RhGaGe [F-43m]
functional: ML-r²SCAN
reflectance (λ = 650 nm): 56 %

AlCrO3 [R-3]
functional: ML-HSE
optical index n: 2.0

BiCuAsO4 [P-1]
functional: ML-r2SCAN+rVV10
density: 6.8 g/cm³

NaY2AgS4 [Imma]
functional: ML-r²SCAN
mean atomic volume: 22 Å³ per atom

Au4Sn3Ga intermetallic [I4/mmm]
functional: ML-r²SCAN
volume-normalized absorption cross section of a small nanosphere in water (700–1350 nm): 1.9 μm²/μm³

gadolinium aluminum copper oxide (Gd15AlCu16O48) [R3]
functional: ML-HSE
site magnetic moment (max.): 7 Bohr magnetons

Ag2Ge2MnS2Te4 [I-42m]
functional: ML-r2SCAN+rVV10
Young's modulus (Y): 37 GPa

tetragonal lanthanum copper oxysulfide (102) on a β-FeSi2(110) substrate
functional: ML-r2SCAN+rVV10 with HSE06 band edges
conduction band discontinuity ΔE_c (positive if higher in the film): 0.6 eV